PrIr2Ge2 (P4/nmm), (110) surface
functional: ML-r²SCAN+rVV10
E_vac − EF: 4.08 eV

ZrZnP2 (P4/mmm), (211) surface
functional: ML-r2SCAN meta-GGA
E_vac − EF: 4.56 eV

PdAu5In2 (Pbam), (010) surface
functional: ML-r²SCAN+rVV10
E_vac − EF: 4.74 eV

ScIrIn(10-10) slab (P-62m)
functional: ML-r2SCAN meta-GGA
E_vac − EF: 3.86 eV